Rough figures, taken from calculations and perturbed at random

crystal & space group & case & method & remark & result \\
\hline
monoclinic ZrO$_{2}$ & - & N$_\text{O}$-Ca$_\text{Zr}$ associate & approximate HSE06 & the host may rearrange around Ca_Zr–N_O(0) & E$_{b}$ (Ca$_\text{Zr}$[2-] + N$_\text{O}$[2+] → (Ca$_\text{Zr}$-N$_\text{O}$)[0], energy cost of separating the pair) 1.57 eV \\
α-GaN & - & Zn$_\text{Ga}$-F$_\text{N}$ associate & approximate HSE06 & - & E$_{b}$ (Fermi energy at the conduction band edge, energy cost of separating the pair) 0.36 eV \\
monoclinic HfO$_{2}$ & P2$_{1}$/c & In$_\text{Hf}$-Al$_\text{Hf}$ associate & approximate HSE06 & the host may rearrange around Al_Hf–In_Hf(0) & E$_{b}$ (neutral defects, energy cost of separating the pair) 1.44 eV \\
β-Ga$_{2}$O$_{3}$ & C2/m & Ti$_\text{Ga}$-Li$_\text{Ga}$ associate & approximate HSE06 & - & E$_{b}$ (neutral defects, energy cost of separating the pair) 3.31 eV \\
diamond cubic Si & Fd-3m & C on Si's site next to Te on Si's site & approximate HSE06 & - & E$_{b}$ (C$_\text{Si}$[0] + Te$_\text{Si}$[0] → (C$_\text{Si}$-Te$_\text{Si}$)[0], energy cost of separating the pair) 0.74 eV \\
theta-Al$_{2}$O$_{3}$ & - & Vac$_\text{Al}$-Si$_\text{Al}$ associate & approximate HSE06 & the host may rearrange around Si_Al–v_Al(0) & E$_{b}$ (Si$_\text{Al}$[+] + Vac$_\text{Al}$[-] → (Si$_\text{Al}$-Vac$_\text{Al}$)[0], energy cost of separating the pair) 0.36 eV \\
diamond-cubic Ge & Fd-3m & As on Ge's site next to interstitial O & approximate HSE06 & - & E$_{b}$ (neutral defects, energy cost of separating the pair) -0.16 eV \\
alpha-quartz SiO$_{2}$ & P3$_{2}$21 & K$_\text{i}$-C$_\text{O}$ associate & approximate HSE06 & - & E$_{b}$ (C$_\text{O}$[-] + K$_\text{i}$[+] → (C$_\text{O}$-K$_\text{i}$)[0], energy cost of separating the pair) 2.3 eV \\
InGaZnO$_{4}$ & P2/m & H$_\text{i}$-Vac$_\text{Zn}$ associate, an ordered alloy & approximate HSE06 & the host may rearrange around v_Zn–H_i(+2); a lower state of v_Zn–H_i(+2) may be missing; the host may rearrange around v_Zn(+1); a lower state of v_Zn(+1) may be missing & E$_{b}$ (Vac$_\text{Zn}$[+] + H$_\text{i}$[+] → (Vac$_\text{Zn}$-H$_\text{i}$)[2+], energy cost of separating the pair) 0.67 eV \\
3C-SiC & F-43m & N on C's site next to P on Si's site & approximate HSE06 & - & E$_{b}$ (N$_\text{C}$[+] + P$_\text{Si}$[+] → (N$_\text{C}$-P$_\text{Si}$)[2+], energy cost of separating the pair) -0.75 eV \\